Machine-learning estimates, not calculations

Within surrogate HSE06, a single Sc atom replacing Si next to C at a site normally held by Si in SiGe, ordered as zinc blende (the real alloy is random) is found to have a binding energy (positive if they attract) (C_Si(0) + Sc_Si(-1) → C_Si–Sc_Si(-1)) of 0.24 eV.
An O_i interstitial beside a La_Zn substitution in crystalline InGaZnO4, with Ga and Zn ordered in rows was studied in ML-HSE06 (remark: shallow levels aren't counted), where its transition level above valence band (+2/+1) equals 0.21 eV.
The S_N-Y_B pair in c-BN was studied in surrogate HSE06, where its energy lowering upon pairing, S_N(+1) + Y_B(0) + 2 e⁻ → S_N–Y_B(-1) equals 0.2 eV.
Within surrogate HSE06, Ni on the Ti sublattice in the first coordination shell of a single Fe atom replacing Ti in tetragonal SrTiO3 (remark: shallow levels aren't counted) is found to have a CBM-referenced depth of ε(+1/0) of 2.56 eV.
In at the C position neighboring vanadium at the Si position in 3C-silicon carbide was studied in estimated HSE06 (remark: shallow levels aren't counted), where its acceptor ionization energy (0/-) equals 2.1 eV.
Vacancy-assisted As on O sites (with V_O) [+3] in θ-Al2O3 was studied in ML-estimated r2SCAN, where its long-range migration barrier equals 2.52 eV.
Ge occupying one In site with the Se-on-P substitution as its nearest neighbour in zinc-blende InP in F-43m was studied in ML-predicted HSE06, where its charge-conserving binding energy for Ge_In(+1) + Se_P(+1) → Ge_In–Se_P(+2) equals -0.52 eV.
Within estimated HSE06, Mg on Ga's site next to Re on Ga's site in wurtzite GaN (remark: shallow levels aren't counted) is found to have a +2/+1 level, VBM-referenced of 1.1 eV.
Within surrogate HSE06, the Zn_Si substitutional defect paired with Pd on the Si sublattice at nearest-neighbour distance in diamond cubic Si is found to have a charge-conserving binding energy for Pd_Si(+1) + Zn_Si(-1) → Pd_Si–Zn_Si(0) of 1.93 eV.
Tin replacing a hafnium atom next to interstitial hydrogen in monoclinic HfO2 in P21/c was studied in ML-HSE06, where its binding energy (positive if they attract) (Sn_Hf(-2) + H_i(-1) → Sn_Hf–H_i(-3)) equals -0.14 eV.
Within ML-estimated r2SCAN, Al on the Zn site paired with a Zn vacancy in charge state -1 in ZnS in F-43m (zinc-blende) is found to have an energy barrier for diffusion (excluding formation) of 1.63 eV.
The -2 state of S_O + V_O complex in HfSiO4 in I41/amd (zircon-type) was studied in ML-predicted r2SCAN, where its migration barrier equals 4.36 eV.